Crystal & Symmetry & Case & Theory & Remark & Result \\
\hline
trigonal NiCa$_{7}$O$_{8}$ & P3m1 & native calcium interstitial (Ca$_{i}$) & ML-HSE06 & further charges may be stable & (+1/0) thermodynamic transition level above the valence band edge 3.7 eV \\
amorphous La48Al33Si19 oxide & - & - & ML-r2SCAN+rVV10 & a learned potential made the glass & energy of formation from the elements -3.5 eV atom⁻¹ \\
monoclinic ordered Al$_{0.5}$In$_{0.5}$Ag$_{2}$SbS$_{4}$ & P2/m & - & ML-r2SCAN & - & E$_{f}$ -0.4 eV atom⁻¹ \\
K$_{2}$O(111) [Fm-3m]/BN(0001) [P6$_{3}$/mmc] interface & - & - & ML-r2SCAN+rVV10 & this method failed a lab check & interfacial work of separation 0.2 J m-2 \\
Li2ZnGeS4 & I-42m & Li on Zn's site & ML-DD-RSH-CAM & further charges may be stable & (0/−1) thermodynamic transition level above the valence band edge 1.1 eV \\
tetragonal V$_{4}$Ir$_{5}$Ga & P4/mmm & iridium vacancy migration, path: the easiest & ML-r2SCAN on a learned potential's paths & - & activation barrier for hopping 2.2 eV \\
ZrO$_{2}$(110) [P2$_{1}$/c]/ScN(100) [Fm-3m] interface & - & - & ML-r2SCAN+rVV10 & this method failed a lab check & interfacial work of separation 1.4 J m-2 \\
tetragonal Sr$_{3}$PbSeS$_{3}$ & P4/nmm & vacant sulfur site (Va$_{S}$), under the most favorable growth conditions for the defect & ML-r2SCAN+rVV10 with HSE06 band edges & further charges may be stable & formation energy with the Fermi level at midgap 1.1 eV \\
triclinic Cu$_{23}$O$_{12}$ & P-1 & - & ML-r2SCAN & - & shear modulus 7 GPa \\
Ba3Ca2O5 & R-3m & at 300 K & ML-r2SCAN & - & lattice thermal conductivity κ$_{pure}$ of isotopically pure material 2.3 W m-1 K-1 \\
(01-1)-oriented triclinic iron(III) vanadate surface & P-1 & - & ML-r2SCAN+U & - & ionization potential 7.4 eV \\
(10-10)-oriented hexagonal Ti$_{4}$BeC$_{2}$ surface & P6$_{3}$/mmc & - & ML-r2SCAN & - & vacuum work function 3.7 eV \\
cubic Ti$_{7}$NbN$_{8}$ & Fm-3m & - & ML-LDA & - & E$_{f}$ -2.0 eV atom⁻¹ \\
hexagonal zirconium & P6$_{3}$/mmc & isolated Ca solute atom & ML-r2SCAN & - & enthalpy of solution from the pure element 1.1 eV \\
MgZr2NiO6 & P-1 & Mg migration by the vacancy mechanism, charge: 2, path: the easiest & ML-HSE06 on a learned potential's paths & - & activation barrier for hopping 2.0 eV \\
amorphous Si51B37Co12 oxide & - & - & ML-r2SCAN+rVV10 & a learned potential made the glass & gravimetric density 2.3 g/cc \\